These calculated values have been blurred a little, so none is exact

| Crystal | Case | Method | Remark | Diffusion barrier (along [0 0 1]) [eV] |
|---|---|---|---|---|
| HfO2 | Ta interstitial in the +2 charge state, polar orthorhombic, unpaired electrons: 1 | approximate r2SCAN | r2SCAN's barrier changed by +0.33 eV from the smaller supercell to the larger, so it may not be converged in the cell's size | 1.81 |